Estimates from a network trained on simulations for possibly hypothetical materials:

ML-r²SCAN run on (001) As4CoMn surface in #10 finished: work function = 5.01 eV
ML-r²SCAN run on CeGe2Ru in #62 finished: shear modulus μ = 59 GPa
ML-r²SCAN+rVV10 run on P63/mmc Be(10-11) on P63/mmc WS2(0001) (remark: this method failed a lab check) finished: W_sep = 0.35 J m⁻²
ML-r²SCAN+rVV10 run on AcSb5Ti2 in #47 finished: plasma frequency = 3.16 eV